Machine-learning estimates for known or invented materials

Na2SrSb30Se30O15 (space group P3m1)
functional: ML-r2SCAN+U
predicted E_gap: 0.93 eV

Hf4Ga5N5 (space group P6222)
functional: ML-r2SCAN meta-GGA
predicted E_gap: 0.00 eV